Estimates from a network trained on simulations (not simulated directly).

At the ML-HSE06 with spin–orbit coupling level, an In0.625Ga0.375As0.1875P0.8125/In0.9375Ga0.0625As0.625P0.375 heterostructure (substrate: InP(001)) (remark: this method failed a lab check) shows a valence band offset ΔEv (positive if lower in the second layer) of -0.17 eV.
At the ML-DFT (r2SCAN) level, a neutral Sr vacancy in Sr2YPt4Sn3 (P-4m2) (Sr-rich) shows an energy of formation of 3.28 eV.